According to ML-r2SCAN+rVV10, Ca9Hf3Al7Zn11Ga10 (Cmcm, no. 63) has an estimated band gap of 0.00 eV.